# ML estimates for materials that may not exist

Formula, Space group, Functional, Mean sound speed [km/s]
RuCoHfMg, Cmmm, ML-r²SCAN, 3.0
SrRu2Ga2C, P4/mmm, ML-r²SCAN, 3.9
SnZnK2, P31, ML-r²SCAN, 2.0
Eu2PF, R-3m, ML-r²SCAN+rVV10, 2.5